Machine-learning estimates for possibly hypothetical materials.

When V on Ti's site in TiSnO4 (I41md) is calculated with ML-DFT-HSE06 (remark: further charges may be stable), the (0/−) charge transition level above the VBM is 2.39 eV.

We ran ML-DFT-HSE06 on the point defect H_i in tetragonal WSnS4 (P4_32_12) (remark: further charges may be stable) and found that its (0/−) charge transition level above the VBM is 1.23 eV.

We ran ML-DFT-r2SCAN on the point defect Mg_Sn in tetragonal SnO2 (P4_2/mnm) (remark: further charges may be stable) and found that its (0/−) charge transition level above the VBM is 0.80 eV.

We ran ML-DFT-HSE06 on the point defect C_S in tetragonal Cu2InAlS4 (I-42m) (remark: further charges may be stable) and found that its (0/−) charge transition level above the VBM is 0.83 eV.

When the point defect V_Cd in tetragonal CaCdTe2 (P-42_1m) is calculated with ML-DD-RSH-CAM (remark: further charges may be stable), the (0/−) charge transition level above the VBM is 0.47 eV.

When Li on Mg's site in MgHgTe2 (Cm) is calculated with ML-DFT-HSE06 (remark: further charges may be stable), the (0/−) charge transition level above the VBM is 0.04 eV.

We ran ML-DFT-HSE06 on the point defect V_Se in triclinic Ge4Te3Se (P-1) (remark: further charges may be stable) and found that its (0/−) charge transition level above the VBM is 0.28 eV.

We ran ML-r2SCAN with HSE06 band edges on the point defect P_Na in tetragonal Na4Y2BeP16 (P-42m) (remark: further charges may be stable) and found that its (0/−) charge transition level above the VBM is 1.49 eV.